A fitted model's guesses (not calculations)

When Hf$_{2}$NiPdGe$_{2}$ (P$\bar{4}$m2, #115) is calculated with ML-r2SCAN, the predicted band gap is 0.24 eV.

We ran an ML model of the study of adsorption in HSE06 (starting from r2SCAN's structures) on the (021) LiRh$_{3}$ surface (Cmmm, #65) and found that its adsorption energy of H by HSE06 is -0.93 eV.

We ran ML-r2SCAN+U on the (011) CaMg$_{14}$CoO$_{16}$ surface (Pmmm, #47) and found that its ionization energy is 4.18 eV.

When the single-layer α-In$_{2}$Se$_{3}$ (tetrahedral In down)/graphite interface is calculated with ML-r2SCAN+rVV10, the unrelaxed work of separation is 0.27 J/m².